Surrogate-model predictions

Crystal  System  Method  Kinetic barrier to long-range diffusion [eV]
HfO2  O-site C with an adjacent O vacancy in the +2 charge state, polar orthorhombic  ML-HSE06  1.52